Machine-learning estimates, not calculations

hexagonal LaGa2(10-11)/hexagonal BaAgP(10-12) interface | ML-r2SCAN+rVV10 (remark: this method failed a lab check: work of separation) | ideal work of separation (W_sep) 1.77 J/m²
P-1 CaGe2O5(010) on P4/nmm Bi2OS2(001) | ML-r2SCAN+rVV10 | ideal work of separation (W_sep) 0.49 J/m²
hexagonal LaGa2(0001)/hexagonal Zr5Al3C(0001) interface | ML-r2SCAN+rVV10 | ideal work of separation (W_sep) 2.98 J/m²
hexagonal Tb(10-11)/cubic Laves phase MgCu2(100) interface | ML-r2SCAN+rVV10 | ideal work of separation (W_sep) 2.78 J/m²
I4/mmm CaO2(001) on Pm-3m TlCl(100) | ML-r2SCAN+rVV10 | ideal work of separation (W_sep) 0.23 J/m²
B2 TbZn(110)/L12 ScRh3(111) interface | ML-r2SCAN+rVV10 | ideal work of separation (W_sep) 3.44 J/m²
hexagonal Hf5Ge3(10-10)/hexagonal Ti2InN(0001) interface | ML-r2SCAN+rVV10 | ideal work of separation (W_sep) 4.3 J/m²
Co(0001) on SiO2(001) (α-cristobalite structure) | ML-r2SCAN+rVV10 (remark: this method failed a lab check: a work of adhesion's change between two substrates) | separation work 2.03 J/m²
cubic TbHg(111)/trigonal Ti3O(10-10) interface | ML-r2SCAN+rVV10 | ideal work of separation (W_sep) 3.05 J/m²
Zn(0001) on CaTiO3(001) (orthorhombic perovskite structure) | ML-r2SCAN+rVV10 (remark: this method failed a lab check: a work of adhesion's change between two substrates) | separation work 0.63 J/m²
tetragonal Ta4N5(100)/L12 ThRh3(100) interface | ML-r2SCAN+rVV10 | ideal work of separation (W_sep) 4.06 J/m²
face-centered cubic Pb(111)/tetragonal Mo2N(001) interface | ML-r2SCAN+rVV10 | ideal work of separation (W_sep) 1.84 J/m²
Pm-3m PrB6(111) on P63mc ZnO(0001)B | ML-r2SCAN+rVV10 (remark: this method failed a lab check: work of separation) | ideal work of separation (W_sep) 1.95 J/m²
cubic Cs2TeBr6(111)/β-ZrMo2O8(20-1) interface | ML-r2SCAN+rVV10 | ideal work of separation (W_sep) 0.25 J/m²
orthorhombic V3B4(112)/monoclinic Nb6C5(110) interface | ML-r2SCAN+rVV10 | ideal work of separation (W_sep) 3.94 J/m²
cubic TmMg(110)/tetragonal Pt3Ge(211) interface | ML-r2SCAN+rVV10 | ideal work of separation (W_sep) 4.17 J/m²
P63/mmc PtSn(10-11) on Fm-3m ThO2(110) | ML-r2SCAN+rVV10 (remark: this method failed a lab check: work of separation) | ideal work of separation (W_sep) 1.14 J/m²
Pm-3m ScAl3(100) on Fm-3m Co(100) | ML-r2SCAN+rVV10 | ideal work of separation (W_sep) 4.4 J/m²
CoAl(110) on SrF2(111) (fluorite structure) | ML-r2SCAN+rVV10 (remark: this method failed a lab check: a work of adhesion's change between two substrates) | separation work 0.44 J/m²
tetragonal TiGa3(112)/D03 LaMg3(110) interface | ML-r2SCAN+rVV10 | ideal work of separation (W_sep) 2.09 J/m²
CrB-type TaB(111)/rhombohedral KPrO2(10-14) interface | ML-r2SCAN+rVV10 (remark: this method failed a lab check: work of separation) | ideal work of separation (W_sep) 1.07 J/m²
Pm-3m MgAg(100) on P42/mnm IrO2(110) | ML-r2SCAN+rVV10 | ideal work of separation (W_sep) 4.11 J/m²
orthorhombic Cu3Ge(001)/tetragonal NiSi3P4(100) interface | ML-r2SCAN+rVV10 (remark: this method failed a lab check: work of separation) | ideal work of separation (W_sep) 1.41 J/m²
cubic ScSb(100)/tetragonal ThOS(001) interface | ML-r2SCAN+rVV10 (remark: this method failed a lab check: work of separation) | ideal work of separation (W_sep) 1.14 J/m²